Estimates, from a fitted model

Columns: ML-estimated longitudinal sound velocity [km s⁻¹]; ML-estimated average atomic volume [Å³]
Cs3KHgI6 | 1.92 47.2
SrCo1.93Fe0.07As2 | 4.31 18.28
PbTe0.55Zr0.245Se0.105S0.1 | 2.76 29.5
Zn2.99Y0.01Sb2 | 3.55 23.8
Al0.9Sn0.1 | 5.8 17.80
LaNi2SnP | 4.88 17.70
MgSnAs2 | 4.33 27.1
Sm2GeI2 | 2.73 33.6
Gd0.39Lu0.39Yb0.1Er0.02Sc0.1VO4 | 6.0 13.34
Re0.15Mo0.85 | 6.1 15.44
TlBr3 | 1.95 33.8
Ho2NiAs2 | 4.57 20.2
SiCl3 | 2.78 29.0
Ag0.4Cu0.6Br | 3.12 25.1
BaN8 | 4.11 15.28
Ga0.98Bi0.02 | 3.93 19.39